ML estimates for possibly hypothetical materials (not simulated directly).

According to ML-HSE06 with spin–orbit coupling, In0.125Ga0.875Sb/In0.5625Ga0.4375As0.625Sb0.375 on In0.1875Al0.8125Sb(001) (remark: this method failed a lab check) has a band offset VBM(first layer) − VBM(second layer) of 0.2 eV.

According to ML-HSE06 with spin–orbit coupling, the In0.25Al0.4375Ga0.3125N/AlxGa1−xN (x = 0.75) heterojunction (substrate: GaN(0001)) (remark: this method failed a lab check) has a band offset VBM(first layer) − VBM(second layer) of 0.4 eV.

According to ML-HSE06 with spin–orbit coupling, the GaAs1−xSbx (x = 0.625)/AlxGa1−xAs (x = 0.625) heterojunction (substrate: Ge(001)) (remark: this method failed a lab check) has a band offset VBM(first layer) − VBM(second layer) of 1.2 eV.

At the ML-HSE06 with spin–orbit coupling level, GaAs0.4375P0.4375Sb0.125/AlAs on GaAs(001) (remark: this method failed a lab check) shows a band offset VBM(first layer) − VBM(second layer) of 0.6 eV.

At the ML-HSE06 with spin–orbit coupling level, the Si1−xGex (x = 0.40625)/Si1−xGex (x = 0.0625) heterojunction (substrate: Ge0.875Sn0.125(001)) (remark: this method failed a lab check) shows a band offset VBM(first layer) − VBM(second layer) of 0.1 eV.

According to ML-HSE06 with spin–orbit coupling, the Al0.6875Ga0.3125As0.9375Sb0.0625/GaAs heterojunction (substrate: Si0.5Ge0.5(001)) (remark: this method failed a lab check) has a band offset VBM(first layer) − VBM(second layer) of -0.2 eV.

According to ML-HSE06 with spin–orbit coupling, the Si1−xSnx (x = 0.125)/Si1−xSnx (x = 0.09375) heterojunction (substrate: Si0.25Ge0.75(110)) (remark: this method failed a lab check) has a band offset VBM(first layer) − VBM(second layer) of 0.1 eV.

At the ML-HSE06 with spin–orbit coupling level, the InxGa1−xAs (x = 0.375)/In0.4375Al0.5625As0.3125Sb0.6875 heterojunction (substrate: InSb(110)) (remark: this method failed a lab check) shows a band offset VBM(first layer) − VBM(second layer) of 0.1 eV.

According to ML-HSE06 with spin–orbit coupling, the InAs/AlP1−xSbx (x = 0.625) heterojunction (substrate: InP(001)) (remark: this method failed a lab check) has a band offset VBM(first layer) − VBM(second layer) of 0.1 eV.

At the ML-HSE06 with spin–orbit coupling level, the In0.4375Ga0.5625As0.625P0.375/InxAl1−xP (x = 0.8125) heterojunction (substrate: GaSb(001)) (remark: this method failed a lab check) shows a band offset VBM(first layer) − VBM(second layer) of 0.4 eV.

At the ML-HSE06 with spin–orbit coupling level, the InxAl1−xAs (x = 0.75)/In0.1875Al0.8125P0.0625Sb0.9375 heterojunction (substrate: GaAs(001)) (remark: this method failed a lab check) shows a band offset VBM(first layer) − VBM(second layer) of -0.7 eV.

According to ML-HSE06 with spin–orbit coupling, AlAs0.4375P0.5625/ZnS0.6875Se0.125Te0.1875 on GaAs(110) (remark: this method failed a lab check) has a band offset VBM(first layer) − VBM(second layer) of 0.2 eV.

At the ML-HSE06 with spin–orbit coupling level, the Si0.53125Ge0.34375Sn0.125/InxAl1−xP (x = 0.125) heterojunction (substrate: Ge(110)) (remark: this method failed a lab check) shows a band offset VBM(first layer) − VBM(second layer) of 1.2 eV.

At the ML-HSE06 with spin–orbit coupling level, the AlxGa1−xAs (x = 0.5)/In0.1875Al0.8125As0.625P0.375 heterojunction (substrate: GaAs(001)) (remark: this method failed a lab check) shows a band offset VBM(first layer) − VBM(second layer) of 0.3 eV.

At the ML-HSE06 with spin–orbit coupling level, the In0.0625Ga0.9375As0.625Sb0.375/GaAs1−xSbx (x = 0.125) heterojunction (substrate: GaAs0.5Sb0.5(001)) (remark: this method failed a lab check) shows a band offset VBM(first layer) − VBM(second layer) of 0.1 eV.

At the ML-HSE06 with spin–orbit coupling level, the Cd0.5625Mg0.4375Se0.9375Te0.0625/Cd0.6875Mg0.3125S0.875Se0.125 heterojunction (substrate: CdS0.75Se0.25(001)) (remark: this method failed a lab check) shows a band offset VBM(first layer) − VBM(second layer) of 0.5 eV.